# Output of a DFT surrogate for possibly hypothetical materials

Ag2HgSiTe2S2(001) surface (#5), from the bulk band edges; ML-r2SCAN meta-GGA; IP: 5.19 eV
non-crystalline titanium-silicon-selenium (78 at.% Ti, 4 at.% Si and 18 at.% Se); ML-r²SCAN+rVV10 (remark: a learned potential made the glass); mass per unit volume: 4.80 g/cc